ML estimates

a-(La2O3)0.479(Al2O3)0.202(GeO2)0.319 by an ML model of a learned potential => density 5.13 g/cm³
SbAgGa [P-62m], (10-11) surface by ML-DFT (r2SCAN) => surface energy 0.42 J/m2
GaSb/In0.1875Al0.125Ga0.6875Sb interface, (001) orientation, at the in-plane lattice constant of Al0.9375Ga0.0625As by ML-HSE06 + SOC (remark: this method failed a lab check) => electron barrier from the first layer into the second -0.11 eV
Ta7Nb8IrC16 [P-1, triclinic] by ML-DFT (r2SCAN) => shear modulus 204 GPa